## AgGaS2(101) (I-42d) on a Gd2Ti2O7(110) (Fd-3m) substrate
ML-r2SCAN+rVV10 results
dipole potential step across the interface: 1.7 eV

## ZnS(111)A (F-43m) on a BeS(110) (F-43m) substrate
ML-r2SCAN+rVV10 results
dipole potential step across the interface: -0.3 eV

## Ta5B6(111) (Cmmm) on a GeTe(11-20) (R3m) substrate
ML-r2SCAN+rVV10 results
dipole potential step across the interface: -0.1 eV

## SrIn2O4(101) (Pnma) on a NaNO3(10-14) (R-3c) substrate
ML-r2SCAN+rVV10 results
dipole potential step across the interface: 0.1 eV

## C2/m TaSb2(10-1) on Pmc21 AlInN2(010) [wurtzite (10-10)]
ML-r2SCAN+rVV10 results
dipole potential step across the interface: 0.9 eV

## CaMoO4(001) (I41/a) on a RbTmS2(0001) (R-3m) substrate
ML-r2SCAN+rVV10 results
dipole potential step across the interface: 2.1 eV

## C(111) (Fd-3m) on a Na3OCl(100) (Pm-3m) substrate
ML-r2SCAN+rVV10 results
dipole potential step across the interface: 2.5 eV

## TiO2(110) (P42/mnm) on a GeSb2Te4(0001) (R-3m) substrate
ML-r2SCAN+rVV10 results
dipole potential step across the interface: 0.5 eV